| compound | symmetry | system | functional | remark | result |
|---|---|---|---|---|---|
| Ru2 Sb1 Y5 | No. 140 | - | ML-r2SCAN meta-GGA | - | formation energy from the elements -0.58 eV per atom |
| glassy Al19Sc11.8Mg11.4O57.7 | - | - | ML-r2SCAN meta-GGA | a learned potential made the glass | ΔE_form -3.21 eV per atom |
| Mg2B2O5 | P-1 | Cr on Mg's site | ML-r²SCAN with HSE06 band edges | further charges may be stable | transition level ε(0/−) measured from the VBM 6.05 eV |
| Cu4 Ga7 Pd6 Ru2 Sc11 | No. 156 | - | ML-r2SCAN meta-GGA | - | modulus of rigidity (G) 46.2 GPa |
| Ga10 Mn1 Ni4 Y6 Zn5 | No. 139 | - | ML-r2SCAN meta-GGA | - | modulus of rigidity (G) 52 GPa |
| Y4Ti3O12 | P1 | - | ML-r2SCAN meta-GGA | - | formation energy from the elements -3.68 eV per atom |
| Cu1 Ni1 O4 Ti1 | No. 74 | - | ML-r²SCAN+U | without LO-TO splitting | highest Γ-point phonon frequency 694 cm⁻¹ |
| Cr2 Ga1 Pd9 | No. 123 | - | ML-r2SCAN meta-GGA | - | bulk modulus B 170 GPa |